Machine-learning estimates, not calculations

formula & theory & remark & work of separation [J/m²] \\
\hline
I4/m Nb4N5(001) on Pnma TiSi(210) & surrogate r2SCAN+rVV10 & - & 1.99 \\
ScPt3 (110) grown on In (001) & surrogate r2SCAN+rVV10 & - & 3.47 \\
CuS (0001) grown on Ru2Si (001) & surrogate r2SCAN+rVV10 & - & 2.39 \\
Sr4As2O (101) grown on hexagonal BN (0001) & surrogate r2SCAN+rVV10 & - & 0.38 \\
BeS (111)A grown on CuCrO2 (1-102) & surrogate r2SCAN+rVV10 & - & 0.89 \\
PtTe (0001) grown on TaRu (110) & surrogate r2SCAN+rVV10 & - & 2.31 \\
R-3m Bi(0001) on Pm-3m CoAl(100) & surrogate r2SCAN+rVV10 & - & 2.62 \\
Co2Al9 (101) grown on Sb2Te3 (0001) & surrogate r2SCAN+rVV10 & this method failed a lab check: work of separation & 1.11 \\